Neural-network predictions for materials that may not exist.

A dilute Mo solute in Bi (space group C2/m) was studied in ML-r²SCAN+rVV10, where its ΔH_sol (elemental solute reference) equals 2.7 eV.